Crystal & Space group & Functional & Result \\
\hline
ZrPt3 on N-terminated diamond(001) & - & ML-r2SCAN & interface energy 3.7 J/m² \\
PbTl$_6$Br$_8$ & R$\bar{3}$ & ML-r²SCAN+rVV10 & hole mass 1.8 m_e \\